Mo host with La solute at T = 650 K / ML-r²SCAN / grain boundary segregation free energy: -2.15 eV
Al host with Ga solute at T = 550 K / ML-r²SCAN / grain boundary segregation free energy: -0.23 eV
Mg in Ti at 500 K / ML-r²SCAN / grain boundary segregation free energy: -0.17 eV
Ni host with Ti solute at T = 600 K / ML-r²SCAN / grain boundary segregation free energy: -0.40 eV
Cu host with Cr solute at T = 400 K / ML-r²SCAN / grain boundary segregation free energy: -0.32 eV
Cd in Mo at 600 K / ML-r²SCAN / grain boundary segregation free energy: -1.01 eV
Fe in Al at 400 K / ML-r²SCAN / grain boundary segregation free energy: -0.36 eV
Ag host with Cl solute at T = 650 K / ML-r²SCAN / grain boundary segregation free energy: -0.49 eV
Ni in Ru at 750 K / ML-r²SCAN / grain boundary segregation free energy: -0.38 eV
La in Al at 750 K / ML-r²SCAN / grain boundary segregation free energy: -1.79 eV
Ta host with Be solute at T = 750 K / ML-r²SCAN / grain boundary segregation free energy: -1.79 eV
H in Ni at 900 K / ML-r²SCAN / grain boundary segregation free energy: -0.26 eV
Ti in Ta at 450 K / ML-r²SCAN / grain boundary segregation free energy: -0.41 eV
H in Ta at 750 K / ML-r²SCAN / grain boundary segregation free energy: -0.60 eV
Ni host with Sc solute at T = 550 K / ML-r²SCAN / grain boundary segregation free energy: -0.95 eV
Pd host with Mo solute at T = 650 K / ML-r²SCAN / grain boundary segregation free energy: -0.17 eV
Mo host with Ca solute at T = 600 K / ML-r²SCAN / grain boundary segregation free energy: -1.48 eV
Tc in Cu at 700 K / ML-r²SCAN / grain boundary segregation free energy: -0.30 eV
Cu host with Ti solute at T = 500 K / ML-r²SCAN / grain boundary segregation free energy: -0.45 eV
Si in hcp Co at 450 K / ML-r²SCAN / grain boundary segregation free energy: -0.27 eV
Pd-doped hcp-Co at 800 K / ML-r²SCAN / grain boundary segregation free energy: -0.26 eV
H in Rh at 700 K / ML-r²SCAN / grain boundary segregation free energy: -0.37 eV
Cu host with Mg solute at T = 700 K / ML-r²SCAN / grain boundary segregation free energy: -0.45 eV
Hg in Al at 550 K / ML-r²SCAN / grain boundary segregation free energy: -0.44 eV
Cr-doped hcp-Co at 600 K / ML-r²SCAN / grain boundary segregation free energy: -0.18 eV
Ag host with Hf solute at T = 850 K / ML-r²SCAN / grain boundary segregation free energy: -0.08 eV
Cu host with Re solute at T = 450 K / ML-r²SCAN / grain boundary segregation free energy: -0.27 eV
Zn in Pt at 600 K / ML-r²SCAN / grain boundary segregation free energy: 0.01 eV
Ir host with Al solute at T = 900 K / ML-r²SCAN / grain boundary segregation free energy: -0.22 eV
Pd host with Mo solute at T = 750 K / ML-r²SCAN / grain boundary segregation free energy: -0.17 eV
Cl in Ag at 800 K / ML-r²SCAN / grain boundary segregation free energy: -0.47 eV
Sn in Ta at 550 K / ML-r²SCAN / grain boundary segregation free energy: -0.45 eV